| crystal | space group | method | √⟨v_F²⟩ [×10⁵ m/s] |
|---|---|---|---|
| monoclinic Y2AgCuAl4 | C2/m | ML-r2SCAN | 5.03 |
| orthorhombic PaB2C | Pmma | ML-r2SCAN | 3.47 |
| AuGa | Cmcm | ML-r2SCAN | 11.6 |
| rhombohedral Ca3AgSnAu7 | R-3m | ML-r2SCAN | 6.95 |
| orthorhombic Mn3Al10Fe2 | Cmmm | ML-r2SCAN | 2.87 |
| Al3Mg2Pd | P2 | ML-r2SCAN | 6.95 |
| tetragonal Rh4Zn2GaGe | P4/mmm | ML-r2SCAN | 8.5 |
| BaAu2Si | Cmcm | ML-r2SCAN | 5.68 |
| orthorhombic AgAu4Rh8 | Pmm2 | ML-r2SCAN | 3.11 |
| ZrAu2Hg | Pmmn | ML-r2SCAN | 6.00 |
| orthorhombic ZrIrRh | Cmcm | ML-r2SCAN | 4.23 |
| tetragonal LaCuSbO | P4/nmm | ML-r2SCAN | 5.78 |
| tetragonal Ti4Fe5Al | P4/mmm | ML-r2SCAN | 5.24 |
| tetragonal Ag2Pt3CuB4 | P-4m2 | ML-r2SCAN | 6.55 |
| tetragonal Ag4SnGeBi3 | P4/mmm | ML-r2SCAN | 9.9 |
| LaMgPd4Sb2 | R-3m | ML-r2SCAN | 5.74 |
| tetragonal Fe3Co2Al | P4/mmm | ML-r2SCAN | 5.56 |
| monoclinic Zr2Ti4Cu3C3 | C2/c | ML-r2SCAN | 2.20 |
| La3Zn3IrIn2 | P-62m | ML-r2SCAN | 3.08 |
| Zr2WRh | Fm-3m | ML-r2SCAN | 5.09 |
| triclinic La2TiAu4Sb3 | P1 | ML-r2SCAN | 2.87 |
| tetragonal Y2ScIr4Ga3 | P-4m2 | ML-r2SCAN | 4.32 |
| VW3Mo8 | Cmmm | ML-r2SCAN | 8.2 |
| rhombohedral Rb6Y4Sc2Rh | R3 | ML-r2SCAN | 1.77 |
| cubic ZnGaCoSb | F-43m | ML-r2SCAN | 6.31 |
| tetragonal SrBeZn8Ga3Ir | P4/nmm | ML-r2SCAN | 7.41 |
| monoclinic Sr6Ag3Au | P21/m | ML-r2SCAN | 3.00 |
| monoclinic Mg3Ce2UN6 | C2/m | ML-r2SCAN | 0.624 |
| triclinic Si5Al4 | P-1 | ML-r2SCAN | 6.51 |
| orthorhombic YTi8MnGe2 | Pna21 | ML-r2SCAN | 1.48 |
| cubic ZrNi4Rh | F-43m | ML-r2SCAN | 2.37 |
| Rb2KZnF6 | I4/m | ML-r2SCAN | 0.752 |